amorphous Si69Ge20Nb11 oxide / ML-r²SCAN+rVV10 (remark: a learned potential made the glass) / E 58 GPa
amorphous Si69P24Hf7 oxide / ML-r²SCAN+rVV10 (remark: a learned potential made the glass) / E 63 GPa
amorphous SiN₀.₇₂₄ (density 2.604 g/cm³) / ML-r²SCAN+rVV10 (remark: a learned potential made the glass) / E 180 GPa
amorphous Al₁₈.₅Si₁₁.₈Y₇.₅B₁.₆O₅₁.₅N₉.₁ / ML-r²SCAN+rVV10 (remark: a learned potential made the glass) / E 122 GPa
amorphous oxygen (density 3.289 g/cm³) / ML-r²SCAN+rVV10 (remark: a learned potential made the glass) / E 311 GPa
amorphous Ta74Cr20Hf6 oxide / ML-r²SCAN+rVV10 (remark: a learned potential made the glass) / E 88 GPa
amorphous Y₃₂.₆Ti₁₀.₉O₂₈.₃N₂₈.₃ / ML-r²SCAN+rVV10 (remark: a learned potential made the glass) / E 114 GPa
amorphous Ga₂₇.₃Hf₁₀.₆O₆₂.₁ / ML-r²SCAN+rVV10 (remark: a learned potential made the glass) / E 122 GPa
amorphous Hf60Ni28Si12 oxynitride with 19% N / ML-r²SCAN+rVV10 (remark: a learned potential made the glass) / E 139 GPa
amorphous Ba₂₀.₅Ti₁₉.₇O₅₉.₈ / ML-r²SCAN+rVV10 (remark: a learned potential made the glass) / E 56 GPa
cobalt-iron-niobium-tantalum glass (61 at.% Co, 22 at.% Fe, 12 at.% Nb and 5 at.% Ta) / ML-r²SCAN (remark: a learned potential made the glass; the modulus is about 15% above a fully relaxed glass's) / E 159 GPa
amorphous Al₂₀Si₁₆.₂Sc₆.₄O₂₈.₇N₂₈.₇ / ML-r²SCAN+rVV10 (remark: a learned potential made the glass) / E 174 GPa